According to ML-r²SCAN with HSE06 band edges, the point defect N_{Mg} in InMg2PN4 [No. 7] (in the growth that favours it most) (remark: further charges may be stable) has a ΔHf (EF = E_VBM + Eg/2) of 6.35 eV.

According to ML-r²SCAN+rVV10 with HSE06 band edges, Ir on Al's site in Al2Ga2SbAs3 [P1] (in the growth that favours it most) (remark: further charges may be stable) has a ΔHf (EF = E_VBM + Eg/2) of 3.22 eV.

At the ML-r²SCAN+rVV10 with HSE06 band edges level, the point defect Zn_{Si} in CuLa3SiSe7 [No. 173] (in the growth that favours it most) (remark: further charges may be stable) shows a ΔHf (EF = E_VBM + Eg/2) of 0.34 eV.

At the ML-r²SCAN with HSE06 band edges level, the point defect Ta_{i} in Ta2Sr4O9 [No. 14] (in the growth that favours it most) (remark: further charges may be stable) shows a ΔHf (EF = E_VBM + Eg/2) of -0.46 eV.